Task: estimate the ML-r²SCAN+rVV10 with HSE06 band edges result for the Cu (110)/single-layer SnSe contact (remark: this method failed a lab check).
Answer: electron barrier 0.56 eV

Q: What does ML-r²SCAN+rVV10 give for a-(Nb2O5)0.408(SrO)0.592 (remark: a learned potential made the glass)?
A: The Young's modulus is 60 GPa.